Wherever a method is named below, the value is a machine-learned estimate of what it would give, not a calculation or measurement. Some random noise has been added.

Surrogate HSE06 defect-pair binding energy (all species neutral, positive for attraction) for zinc-blende ZnS containing the Sb_Zn substitutional defect and B at a site normally held by Zn as nearest neighbours: about 1.2 eV.
System: a layer of Ti(0001) on a substrate of ZnF2(100) (rutile structure) with P at 11.0 atoms per nm² sandwiched between them (remark: not checked against measurements); functional: surrogate r2SCAN; relaxed film-substrate work of separation: about 0.7 J/m2.
The predicted pair binding strength (energy by which the neutral pair lies below its separate neutral constituents) for H at a site normally held by Ge directly beside Li substituting for Ge in SiGe, ordered as zinc blende (the real alloy is random), using surrogate HSE06, is 1.6 eV.
In surrogate HSE06, the interstitial binding energy (relative to the existing neutral cluster and a distant neutral interstitial, positive if bound) associated with silicon containing an extra Cl atom between lattice sites attached to the dopant-decorated vacancy Te3V is about 2.6 eV.
At the surrogate r2SCAN level, the relaxed work of adhesion for the interface between W(110) and Mo-ended CuAl2-type Mo2B(001) containing B impurities at 8.2e14 cm⁻² (remark: not checked against measurements) is 5.4 J/m2.
The table lists the surrogate r2SCAN+rVV10 work of separation for the Au(111)/FeB-type TiSi(001) interface after the addition of C at a dose of 1.1e15 cm^-2 (remark: this method has passed no lab check, and failed one on pairs that react) as 1.0 J/m2.
Here the relaxed work of separation for Rh(111) in contact with lithium niobate-type LiNbO3(11-20) across an interface containing 2/3 ML of F (remark: this method failed a lab check: a work of adhesion's change between two substrates) is given by surrogate r2SCAN+rVV10 as about 1.3 J/m2.
For reference, the surrogate HSE06 neutral complex binding energy for an extra Cu atom between lattice sites immediately neighbouring the As-on-Si substitution in silicon is 0.49 eV.
The surrogate r2SCAN number for the segregation energy (best interface site versus semiconductor bulk, negative values favour pile-up) of one C atom in place of a host Ge atom at the Ge(001) face beneath a layer of GdSi (FeB type) (remark: an idealized interface) is -2.4 eV.
Surrogate HSE06 | a single Ni interstitial trapped by a complex of one vacancy and two P on adjoining lattice sites in Si (Fd-3m) | incremental binding energy (separate cluster and interstitial minus the combined complex, all neutral) | 3.8 eV
In this work, the interfacial work of separation for the Sr(001)-on-SnO(001) (litharge structure) interface carrying a sheet density of 7.8e14 B atoms per cm² (remark: not checked against measurements) at the surrogate r2SCAN level is 0.2 J/m².
The surrogate HSE06 value of the defect-pair binding energy (all species neutral, positive for attraction) for the nearest-neighbour configuration of Ag at a site normally held by Si and interstitial Ni in SiGe (F-43m) is about 1.3 eV.
With exchange and correlation described by surrogate HSE06, the interstitial-to-cluster binding energy for one Zr atom in an interstitial position trapped by the vacancy-centred P4V cluster in germanium (remark: all defects neutral) is 2.7 eV.
